Estimates from a network trained on simulations for known or invented materials (not calculations):

At the ML model of the study of a defect (r2SCAN+rVV10, against HSE06's band edges) level, an interstitial P atom (P_{i}) in monoclinic Bi3SbTe6 in No. 11 (remark: further charges may be stable) shows a ΔHf of the defect at EF = E_VBM + Eg/2 in its most favorable growth limit of 1.3 eV.

According to ML-r2SCAN, NiAuAl2 in P-3m1 has a bulk modulus B of 138 GPa.